Learned estimates of DFT results (not first-principles results).

monoclinic BaTe3 [C2/c, #15], temperature: 300 | ML-r²SCAN+rVV10 | average lattice thermal conductivity κL at 300 K without isotope scattering (Boltzmann transport equation, r2SCAN): 0.7 W m⁻¹ K⁻¹
BaBe(PO4)H [Cc] | ML-r²SCAN+rVV10 | ΔEf: -2.6 eV atom⁻¹
triclinic LuMo(AsO4)3 [P1, #1] | ML-HSE06 | predicted band gap: 3.7 eV
triclinic C4H8ClN5 [P-1, #2] | ML-HSE06 | predicted band gap: 4.5 eV